Properties predicted by machine learning for materials that may not exist.

ML-r2SCAN+rVV10 with HSE06 band edges predicts that HfGeO4 (112) [I4_1/a] with a TlBr (110) [Pm-3m] overlayer has a valence band offset ΔE_v (positive if lower in HfGeO4) of 1.88 eV.
ML-DFT-r2SCAN gives one magnesium and one barium atom with their lattice sites swapped in Mg5Sr2Ba3Si5 (P1) (charge: 0) a formation energy of a close antisite pair of 1.43 eV.
ML-DFT-r2SCAN predicts that Ag7Ga3 (P-1) has a ΔH_f of 0.04 eV/atom.
ML-HSE06 + spin-orbit coupling gives the In0.375Al0.625P/Ge0.96875Si0.03125 interface on Zn0.1875Mg0.8125S(001) (remark: this method failed a lab check) a valence band offset ΔE_v (positive if lower in Ge0.96875Si0.03125) of -1.42 eV.
ML-DFT-r2SCAN predicts that the (001) surface of Sr4Pd4O11 (P-4c2) has a VBM depth below vacuum of 3.87 eV.
ML-DFT-r2SCAN predicts that the (001) surface plane of CuLu2KS4 (Cmcm) (from the bulk band edges) has a VBM depth below vacuum of 4.58 eV.
ML-HSE06 + spin-orbit coupling gives the MgS0.875Se0.125/Al0.0625Ga0.9375As0.8125P0.1875 interface on GaAs(001) (remark: this method failed a lab check) a conduction band offset ΔE_c (positive if lower in MgS0.875Se0.125) of -0.34 eV.
ML-r2SCAN+rVV10 predicts that a bilayer of TiOI (remark: this method failed a lab check) has a work of separation W_sep of 0.254 J m-2.